Estimated by a model fitted to DFT

With surrogate HSE06, we obtain for interstitial Mg diffusion in 3C-SiC in F-43m (charge state +2) a migration barrier of 2.45 eV.